Every entry in this file is a machine-learned estimate of what the listed functional would return, not a calculated or measured result. Some random noise has been added.

For the Au(001)/Li2SiO3(100) interface with 13.1 atoms/nm² of oxygen (remark: this method failed a lab check: a work of adhesion's change between two substrates), the estimated r²SCAN+rVV10 relaxed separation work (lower of the values for leaving the impurity on the film or on the substrate) is about 0.3 J m⁻².
For the binding energy Eb (neutral pair from neutral constituents, positive = bound) of Ni on the La site next to a native Al interstitial in rhombohedral LAO (R-3c, rhombohedral), estimated DFT-HSE06 yields 5.50 eV.
The E_bind for neutral pair from neutral constituents (isolated defects minus complex) for the Cd_Si–Nb_Hf complex in HfSiO4 (I41/amd), according to estimated DFT-HSE06, is about 6.0 eV.
For the Br-Cl pair (Br_Si–Cl_Si) in diamond cubic Si (Fd-3m), the pairing energy (energy cost of separating the pair) for neutral defects at the estimated DFT-HSE06 level of theory is 2.9 eV.
Note that the estimated DFT-r2SCAN relaxed separation work (lower of the values for leaving the impurity on the film or on the substrate) for Al(001) in contact with MgO(001) across an interface containing a sheet density of 1.1e15 oxygen atoms per cm² (remark: not checked against measurements) is 0.44 J m⁻².
As for the Ga(010)/Nb2O5(111) stack with 6.9e14 atoms/cm² of hydrogen between the layers (remark: this method failed a lab check: a work of adhesion's change between two substrates), the relaxed separation work (lower of the values for leaving the impurity on the film or on the substrate) with estimated r²SCAN+rVV10 comes out at 0.5 J m⁻².
With exchange and correlation described by estimated r²SCAN+rVV10, the relaxed separation energy per unit area for baddeleyite-type HfO2(111) coated with Pd(001), with chlorine at a dose of 5.1e14 cm^-2 at the boundary (remark: this method failed a lab check: a work of adhesion's change between two substrates) is about 0.5 J m⁻².
